Surrogate-model predictions

We ran surrogate r²SCAN+rVV10 on a film of Pb (100) (Fm-3m) on BaNiO3 (11-20) (P6_3/mmc) (remark: this method failed a lab check: work of separation) and found that its work of separation is 1 J/m².
We ran surrogate r²SCAN+rVV10 on a film of MoTe2 (0001) (P6_3/mmc) on NiCl2 (0001) (R-3m) and found that its work of separation is 0.3 J/m².
When a film of MoO2 (10-1) (P2_1/c) on IrF3 (10-14) (R-3c) is calculated with surrogate r²SCAN+rVV10 (remark: this method failed a lab check: work of separation), the work of separation is 2.1 J/m².
When I41md NbAs(001) on Pm-3m YPd3(110) is calculated with surrogate r²SCAN+rVV10, the work of separation is 3.9 J/m².
When Pm-3m PrMg(100) on P-3m1 CaMg2Bi2(0001) is calculated with surrogate r²SCAN+rVV10 (remark: this method failed a lab check: work of separation), the work of separation is 1.3 J/m².
When a film of SrTl (110) (Pm-3m) on LaRh (010) (Cmcm) is calculated with surrogate r²SCAN+rVV10, the work of separation is 1.2 J/m².
We ran surrogate r²SCAN+rVV10 on Pm-3n Nb3Sn(111) on P63mc ZnS(0001)A [4H polytype] (remark: this method failed a lab check: work of separation) and found that its work of separation is 2.5 J/m².
When Fm-3m HoTe(100) on I4/mcm V5Si3(100) is calculated with surrogate r²SCAN+rVV10, the work of separation is 2.2 J/m².
We ran surrogate r²SCAN+rVV10 on a film of YPt3 (100) (Pm-3m) on InGaP2 (100) (P-4m2) [zincblende (110)] (remark: this method failed a lab check: work of separation) and found that its work of separation is 3.4 J/m².
We ran surrogate r²SCAN+rVV10 on a film of RuO2 (100) (P4_2/mnm) on VB2 (10-12) (P6/mmm) and found that its work of separation is 3.7 J/m².
When a film of TmTl (111) (Pm-3m) on YCo5 (11-21) (P6/mmm) is calculated with surrogate r²SCAN+rVV10, the work of separation is 3.1 J/m².
We ran surrogate r²SCAN+rVV10 on a film of HfSi (210) (Pnma) on Cs2TeCl6 (100) (Fm-3m) (remark: this method failed a lab check: work of separation) and found that its work of separation is 0.4 J/m².
When a film of KrF2 (101) (I4/mmm) on NaErS2 (0001) (R-3m) is calculated with surrogate r²SCAN+rVV10, the work of separation is 0.7 J/m².
We ran surrogate r²SCAN+rVV10 on V (110) in contact with HfO2 (111) (baddeleyite type) (remark: this method failed a lab check: a work of adhesion's change between two substrates) and found that its work of separation is 2.4 J/m².
We ran surrogate r²SCAN+rVV10 on a film of MgCu2 (100) (Fd-3m) on Sc3InN (100) (Pm-3m) and found that its work of separation is 2.5 J/m².
When P-3m1 MgBr2(0001) on R-3m KLaO2(0001) is calculated with surrogate r²SCAN+rVV10, the work of separation is 0.2 J/m².
When a film of MnO2 (110) (P4_2/mnm) on KMgH3 (110) (Pm-3m) is calculated with surrogate r²SCAN+rVV10, the work of separation is 1.5 J/m².
When a film of Tb (0001) (P6_3/mmc) on Co2B (110) (I4/mcm) is calculated with surrogate r²SCAN+rVV10, the work of separation is 4.4 J/m².
When Na (110) in contact with scheelite-type CaWO4 (112) is calculated with surrogate r²SCAN+rVV10 (remark: this method failed a lab check: a work of adhesion's change between two substrates), the work of separation is 0.7 J/m².
We ran surrogate r²SCAN+rVV10 on Pm-3n Mo3Ga(100) on I4/mcm Ta5Ge3(110) and found that its work of separation is 4.7 J/m².
When a film of LiF (100) (Fm-3m) on Sb2TeSe2 (0001) (R3m) is calculated with surrogate r²SCAN+rVV10, the work of separation is 0.2 J/m².
When a film of W (100) (Im-3m) on ZrSi (010) (Cmcm) is calculated with surrogate r²SCAN+rVV10, the work of separation is 4.7 J/m².
We ran surrogate r²SCAN+rVV10 on a film of TiB2 (0001) (P6/mmm) on CaCN2 (01-12) (R-3m) (remark: this method failed a lab check: work of separation) and found that its work of separation is 1.8 J/m².
We ran surrogate r²SCAN+rVV10 on a film of MnPd (110) (P4/mmm) on Sr2SnS4 (010) (Ama2) (remark: this method failed a lab check: work of separation) and found that its work of separation is 1.2 J/m².
When Pm-3m CsCl(110) on F-43m AlAs(110) is calculated with surrogate r²SCAN+rVV10, the work of separation is 0.4 J/m².
We ran surrogate r²SCAN+rVV10 on a film of TmTl (111) (Pm-3m) on Si (111) (Fd-3m) (remark: this method failed a lab check: work of separation) and found that its work of separation is 2.5 J/m².
We ran surrogate r²SCAN+rVV10 on Ag (111) in contact with zircon-type HfSiO4 (101) (remark: this method failed a lab check: a work of adhesion's change between two substrates) and found that its work of separation is 0.9 J/m².
When Fm-3m Ba2MgWO6(100) on I4/m Ba2CaWO6(001) is calculated with surrogate r²SCAN+rVV10, the work of separation is 2.9 J/m².
When a film of InGaAs2 (112) (P-4m2) [zincblende (110)] on Ba2MgWO6 (110) (Fm-3m) is calculated with surrogate r²SCAN+rVV10, the work of separation is 0.7 J/m².
When P-6m2 WC(11-20) on I-42d CuInS2(103) is calculated with surrogate r²SCAN+rVV10 (remark: this method failed a lab check: work of separation), the work of separation is 2.7 J/m².
We ran surrogate r²SCAN+rVV10 on Pm-3m BaSnO3(100) on Fm-3m Xe(100) and found that its work of separation is 0.3 J/m².
We ran surrogate r²SCAN+rVV10 on a film of TaRu (101) (P4/mmm) on Nb3B2 (100) (P4/mbm) and found that its work of separation is 4.6 J/m².